Machine-learning estimates, not calculations

* 2H-MoS2 in P63/mmc, Zr on Mo's site next to a vacancy of Mo: ML-HSE06 (remark: shallow levels aren't counted) transition level above valence band (-2/-3) 0.98 eV
* germanium, Te on Ge's site next to interstitial Cu: ML-HSE06 (remark: shallow levels aren't counted) +3/+1 ionization level above the VBM 0.46 eV
* Si2N2O in Cmc21, first-neighbour pair formed by the Ga_N substitutional defect and a single N vacancy: ML-HSE06 (remark: shallow levels aren't counted) ε(0/-1) − E_V 3.35 eV
* alpha-quartz SiO2 in P3221, Cu replacing a Si atom paired with a H_i interstitial: surrogate HSE06 (remark: shallow levels aren't counted) energy of the +1/0 transition above the valence band top 0.54 eV
* polar orthorhombic HfO2, 1NN complex of F occupying one O site with an extra Co atom between lattice sites: surrogate HSE06 (remark: shallow levels aren't counted) energy of the +1/0 transition above the valence band top 4.74 eV
* wurtzite AlN, Cd_Al substitutional defect in the first coordination shell of B on the Al sublattice: ML-HSE06 (remark: shallow levels aren't counted) +1/0 ionization level above the VBM 0.36 eV
* 3C-SiC in F-43m, single B atom replacing C with the Cl interstitial as its nearest neighbour: estimated HSE06 (remark: shallow levels aren't counted) transition level above valence band (+2/+1) 0.25 eV
* monoclinic ZrO2, La occupying one Zr site immediately neighbouring the O interstitial: ML-estimated HSE06 (remark: shallow levels aren't counted) transition level for +2/+1 relative to the VBM 0.56 eV
* h-BN in P63/mmc, Mg_B-Cl_i pair: estimated HSE06 (remark: shallow levels aren't counted) transition level above valence band (+2/+1) 0.07 eV
* 2H-WS2 in P63/mmc, nearest-neighbour pair of one F atom in place of a host S atom and the Zr-on-W substitution: surrogate HSE06 (remark: shallow levels aren't counted) (0/-1) level measured from the valence band maximum 0.12 eV
* zinc-blende InP in F-43m, nearest-neighbour configuration of substitutional S on the P site and substitutional Ti on the In site: surrogate HSE06 (remark: shallow levels aren't counted) thermodynamic +2/+1 level above the valence band 0.4 eV